Estimates, from a fitted model

For each compound: ML-estimated longitudinal sound velocity [km/sec]; ML-estimated melting temperature T_m [kelvins]; ML-estimated atomic volume [Å³/atom]; ML-estimated thermal conductivity [W/m·K]
BaSrSiSe4: 3.4 1438 29.1 0.79
CsK2Be6Bi5O15: 3.9 1249 15.49 1.6
Eu2Ba2Se6: 3.3 1507 29.3 0.9
TiRuSb: 5.2 1779 18.84 12